ML-r2SCAN gives La3Zr6Ga2Cu5Au2 in P-62m a Debye temperature Θ_D based on the mean phonon frequency ⟨ω⟩ of 244 K.

ML-HSE06 gives Li2CaTaVO7 in Pmmn, orthorhombic an electronic contribution to the polarizability of 15.7 Å³ per formula unit.

ML-r2SCAN gives Ga6CuRh in Cmmm, orthorhombic a Debye temperature of 274 K.

ML-r2SCAN gives Fr3Cs3ThSnF14 in P4/mbm, tetragonal a Δn of 0.011.

ML-r2SCAN gives Hf20Ni5Ag2Ir3 in P-4m2, tetragonal a predicted band gap with SOC of 0.00 eV.

ML-r2SCAN+SOC predicts that Gd3ScO6 in R-3 has a conduction-band spin splitting Δ_c of 0.0 meV.

ML-r2SCAN predicts that Mn3Al2Si3 in P-1, triclinic has a mean phonon frequency of 275 1/cm.

ML-r2SCAN predicts that Sr2InAl in Amm2 has a R(550 nm) of 49.1 %.

ML-r2SCAN+rVV10 predicts that Ba4SbBi2 in I-42d, tetragonal has a volume of 41.8 Å^3/atom.

ML-r2SCAN gives Ca3Sc3N5 in P-1, triclinic an E_g (r2SCAN, no SOC) of 1.45 eV.

ML-r2SCAN+rVV10 with HSE06 band edges predicts that a V_S center in K2Cd4Hg2PdS7 in Pc, monoclinic (in the growth that favours it most) (remark: further charges may be stable) has a defect formation energy at the valence band maximum (q = +2) of 0.28 eV.

ML-r2SCAN gives DyMg10Zn2 in Fmmm a resistivity–mean free path product along the worst axis of 22.9 ×10⁻¹⁶ Ω m².

ML-r2SCAN+U predicts that Ca4FeAs2O9 in C2/m, monoclinic has a C13 of 77 GPa.

ML-r2SCAN gives Ru2HfAl in P4/mmm a lowest bare plasma energy over all polarisations of 5.04 eV.

ML-r2SCAN predicts that Cs6Na3Cu16Sb9Te3 in Cmc21, orthorhombic has a universal elastic anisotropy index of 0.48.

ML-r2SCAN gives Ho2Se3 in P-3m1, trigonal an energy separation between the two highest valence bands of 0.442 eV.